Estimates, from a fitted model

# ML-estimated electrical resistivity [μΩ cm]; ML-estimated average atomic volume [Å³]
iron thulium lutetium silicide (Fe1.96Tm0.04LuSi2) [No. 139], 111 14.8
molybdenum tungsten carbide (Mo0.6W0.4C1.007), 19.3 10.3
Na0.97Cs0.03 intermetallic, 8.3 42
europium nickel silicide (EuNi2Si2) [No. 139], 50 15.9
HfZrFeMoC4, 120 11.0
Sr2Y(CuO2)4, 171 12.6
tantalum silicide (Ta3Si), 99 16.7
cerium aluminum silicide (CeAl0.21Si1.79), 87 21
GdPd2 intermetallic, 50.0 18.4
titanium aluminum gallium silicide (Ti1.053Al1.783Ga0.155Si0.009) [No. 141], 38.6 16.0
titanium manganese silicide (Ti0.7Mn0.3Si3) [No. 194], 61 14.0
HfV6Sn6 intermetallic, 167 17.9
Gd2Si3Ag, 74 20
Eu1.75La0.25Ga3Ir intermetallic, 174 21
BaSbPd2, 72 24
Y0.6Er0.4 intermetallic [No. 194], 94 32
titanium rhodium germanide (TiRhGe) [No. 189], 209 15.0
Na(NiSe)2, 221 18.2
Ir0.2Ru0.8 intermetallic, 9.5 13.6
niobium titanium carbide (Nb2TiC3), 43.4 10.8
Pr2ZnGa12 intermetallic, 42.6 19.4
DySi2Rh2C, 80 14.8
Mn2Cr intermetallic, 132 12.2
PV3, 93 12.6
Ca3Rh4Pd13 intermetallic, 22.9 16.5
Sr2Al intermetallic, 102 38
SiAs2Pd2, 62 16.5
calcium thulium iron antimonide (CaTm2Fe2Sb4), 212 23
iron manganese nickel nitride (Fe2.4Mn0.6NiN), 109 10.9
BaLa [Fd-3m], 77 50
scandium cobalt rhodium sulfide (ScCo2RhS2), 142 14.2
MnNiP, 137 12.0